According to ML-r²SCAN, the Mo3Ga/Si(110) metal-semiconductor junction has an interface energy of 1.02 J/m^2.
According to ML-r²SCAN, the MoAl5/F-terminated diamond(111) metal-semiconductor junction has an interface energy of -4.42 J/m^2.
According to ML-r²SCAN, HfGa3 on ZnSe(110) has an interface energy of 0.80 J/m^2.
At the ML-r²SCAN level, the Yb/GaN(10-10) metal-semiconductor junction shows an interface energy of -0.45 J/m^2.
At the ML-r²SCAN level, the LaIr5/CdZnTe2(001) metal-semiconductor junction shows an interface energy of -0.45 J/m^2.
At the ML-r²SCAN level, the ZrOs2/SiGe(001) metal-semiconductor junction shows an interface energy of 0.35 J/m^2.
According to ML-r²SCAN, the Pd5B2/InAlP2(110) metal-semiconductor junction has an interface energy of 0.40 J/m^2.
At the ML-r²SCAN level, the VN/4H-SiC(000-1) metal-semiconductor junction shows an interface energy of 0.47 J/m^2.
At the ML-r²SCAN level, the Co/Si(001) metal-semiconductor junction, with segregated Be shows an interface energy of 0.69 J/m^2.
At the ML-r²SCAN level, the LaCu2/Ga2AsSb(001) metal-semiconductor junction shows an interface energy of -1.27 J/m^2.
At the ML-r²SCAN level, the NbCr2/GaAs(001) metal-semiconductor junction shows an interface energy of 0.74 J/m^2.
At the ML-r²SCAN level, the Sc3In/InAs(001) metal-semiconductor junction shows an interface energy of -1.47 J/m^2.